Estimates, from a fitted model

Columns: ML-estimated index of refraction; ML-estimated high-frequency permittivity; ML-estimated energy gap [electron volts]; ML-estimated bulk modulus [GPa]
NaGaS2 is 2.10 4.25 3.55 36.0
Li2BaFeF7 is 1.51 2.29 4.01 53
K2CaZrF6 is 1.47 2.40 2.16 50
RbZnCl3 is 1.61 2.62 6.17 15.6
Na2ZnF4 is 1.37 1.85 7.68 52
K3NaFeF6 (R-3c) is 1.39 1.96 3.89 42.6
CoIrF6 is 1.71 2.99 2.02 27.1
Tb3Gd2Cr3O12 is 2.17 4.59 3.10 178
Cs2Cu2(SO4)3 is 1.61 2.65 2.93 28.1
H4IN is 1.76 3.06 4.47 13.6
MoBr3.68I0.32 is 2.58 5.6 1.00 14.5
KNiI4Br is 2.28 5.7 0.94 12.7
KTlS2 is 2.33 5.3 2.26 23.7
Li3NiC2ClO6 (Fd-3) is 1.61 2.60 4.21 54
BeAlCrO4(OH) is 1.93 3.66 3.45 149
C3H9ClGe is 1.55 2.49 6.42 7.1
Cs10Hg3Cl16 is 1.62 2.68 4.21 12.6
Ca5Y3Cl12 is 1.92 3.87 2.02 30.3
BaHfF6 is 1.51 2.31 9.32 50
KCaBr3 is 1.67 2.79 6.34 18.5
SmClS is 2.29 5.2 2.92 60
NaGd(SiO3)2 is 1.68 2.90 6.73 99
Al3LiO5 (Pna2_1) is 1.65 2.66 7.76 122
Cd3Al2Sn3S12 is 2.36 5.3 2.67 39.1